TiB<sub>2</sub>–InP(100) interface
functional: ML-r2SCAN with HSE06 band edges
remark: this method failed a lab check
n-type Schottky barrier: 0.33 eV

YZn on 6H-SiC(0001)
functional: ML-r2SCAN with HSE06 band edges
remark: this method failed a lab check
n-type Schottky barrier: 1.00 eV

V<sub>5</sub>Si<sub>3</sub>–AlP(001) interface
functional: ML-r2SCAN with HSE06 band edges
remark: this method failed a lab check
n-type Schottky barrier: 0.66 eV

Er<sub>5</sub>Si<sub>3</sub>–SiGe(110) interface
functional: ML-r2SCAN with HSE06 band edges
remark: this method failed a lab check; 4f levels left out
n-type Schottky barrier: 0.56 eV